I4/mmm CaO$_2$(001)/Pm$\bar{3}$m SrTiO$_3$(100) heterointerface by ML-r2SCAN+rVV10 with HSE06 band edges -> valence band offset ΔE$_v$ (positive if lower in SrTiO$_3$) 0.3 eV
P$\bar{3}$m1 Ba$_5$Nb$_4$O$_{15}$(0001)/Fm$\bar{3}$m CaO(100) heterointerface by ML-r2SCAN+rVV10 with HSE06 band edges -> valence band offset ΔE$_v$ (positive if lower in CaO) -1.3 eV
Pnnm OsSb$_2$(010)/R$\bar{3}$m RbHoSe$_2$(10$\bar{1}$4) heterointerface by ML-r2SCAN+rVV10 with HSE06 band edges (remark: 4f levels left out) -> valence band offset ΔE$_v$ (positive if lower in RbHoSe$_2$) 0.3 eV
Cc Cu2GeSe3(010) on Pnma La2TiO5(001) by ML-r2SCAN+rVV10 with HSE06 band edges -> valence band offset ΔE$_v$ (positive if lower in La$_2$TiO$_5$) 2.7 eV
Fm$\bar{3}$m LiI(111)/Amm2 BaTiO$_3$(100) heterointerface by ML-r2SCAN+rVV10 with HSE06 band edges -> valence band offset ΔE$_v$ (positive if lower in BaTiO$_3$) 2.2 eV
P4mm PbTiO3(100) on Pm-3m BaSnO3(110), fit 4 by ML-r2SCAN+rVV10 with HSE06 band edges -> valence band offset ΔE$_v$ (positive if lower in BaSnO$_3$) 1.2 eV
C2/c Y2MoO6(100) on I4/mmm Ba3In2O6(001) by ML-r2SCAN+rVV10 with HSE06 band edges -> valence band offset ΔE$_v$ (positive if lower in Ba$_3$In$_2$O$_6$) -0.4 eV
Fm$\bar{3}$m NaBr(100)/P$\bar{4}$m2 AlInP$_2$(100) [zincblende (110)] heterointerface by ML-r2SCAN+rVV10 with HSE06 band edges -> valence band offset ΔE$_v$ (positive if lower in AlInP$_2$) -2.3 eV